Surrogate-model predictions

HfSiO4 (I41/amd), Y on Si's site next to Zr on Si's site
functional: ML-predicted hybrid DFT (HSE06)
binding energy (Y_Si⁰ + Zr_Si⁰ ⇌ (Y_Si-Zr_Si)⁰, positive = bound): 0.18 eV

HfO2 (Pca21), Be on Hf's site next to Ta on Hf's site
functional: ML-estimated hybrid DFT (HSE06)
binding energy (Be_Hf⁰ + Ta_Hf⁺¹ ⇌ (Be_Hf-Ta_Hf)⁺¹, positive = bound): 0.49 eV

AlN, Fe_Al–O_N complex
functional: estimated hybrid DFT (HSE06)
binding energy (neutral pair from neutral constituents, positive = bound): 3.11 eV

GaAs, In_Ga–Sc_Ga complex
functional: surrogate hybrid DFT (HSE06)
binding energy (Fermi energy at mid-gap, positive = bound): -0.01 eV